Machine-learning estimates, not calculations

crystal	symmetry	system	method	result
BeO	P63mc	mobile interstitial Ga in the +3 charge state, wurtzite	ML-predicted r2SCAN	migration barrier 1.5 eV
hexagonal La2O3	-	I substituting O and migrating via a O vacancy carrying total charge +1	surrogate HSE06	diffusion barrier 2.98 eV
Al2O3	C2/m	P migration by the interstitial mechanism, θ-phase, charge +1	ML-r2SCAN	migration barrier 0.74 eV
SiC	-	Sn on C moving with a neighbouring V_C in the +2 charge state, 3C	estimated r2SCAN	long-range migration barrier 7.36 eV
C54 TiSi2	-	F in interstitial configuration	ML-estimated r2SCAN	rate-limiting migration barrier 0.83 eV
Si	-	vacancy-assisted Ta on Si sites (with V_Si) in the 0 charge state, diamond-cubic	surrogate r2SCAN	activation energy for migration 2.26 eV
AlAs	-	Si interstitial carrying total charge +2, zinc-blende	ML-predicted r2SCAN	activation energy for migration 1.05 eV
polar orthorhombic HfO2	-	In_Hf-V_Hf pair in charge state -5	surrogate HSE06	rate-limiting migration barrier 2.38 eV
fluorite CaF2	-	Ba(Ca) diffusing via V(Ca) carrying total charge -2	surrogate HSE06	long-range migration barrier 2.22 eV
ZrSiO4	I41/amd	interstitial Ge atom in the +4 charge state, zircon-type	surrogate r2SCAN	migration barrier 1.08 eV
anatase TiO2	-	Lu(Ti) diffusing via V(Ti) in charge state -5	ML-predicted r2SCAN	migration barrier 2.37 eV
GaAs	F-43m	Si migration by the interstitial mechanism, zinc-blende, charge +4	ML-HSE06	migration barrier 1.71 eV
tetragonal ZrO2	-	Ge(Zr) diffusing via V(Zr) in the -4 charge state	ML-estimated HSE06	migration enthalpy 2.88 eV
MgO	Fm-3m	Br migration by the vacancy mechanism, rock-salt, on O's site, paired with a vacancy of O, charge -1	estimated HSE06	activation energy for migration 4.84 eV
rhombohedral YOF	-	Ta(i) in charge state +5	estimated r2SCAN	migration barrier 2.34 eV
Si3N4	P63/m	+3 state of the In interstitial, β-phase	ML-predicted r2SCAN	activation energy for migration 0.17 eV
ZnTe	F-43m	C migration by the vacancy mechanism, zinc-blende, on Te's site, paired with a vacancy of Te, charge +2	ML-HSE06	migration barrier 1.8 eV
LaAlO3	R-3c	interstitial W atoms with charge +4, rhombohedral	ML-predicted r2SCAN	migration barrier 2.53 eV
diamond	-	B_i [+3]	estimated r2SCAN	migration barrier 1.18 eV
BAs	F-43m	Ba in interstitial configuration in the +2 charge state, zinc-blende	surrogate r2SCAN	migration barrier 1.73 eV
hafnon, HfSiO4	-	+3 state of N_O bound to a nearest-neighbour O vacancy	estimated r2SCAN	migration barrier 2.15 eV
Ga2O3	C2/m	diffusing Cr interstitials, q = +2, β-phase	surrogate r2SCAN	hopping barrier for long-range diffusion 0.69 eV
bulk 2H-WS2	-	As atom at an interstitial site in the +3 charge state	ML-r2SCAN	migration barrier 1.36 eV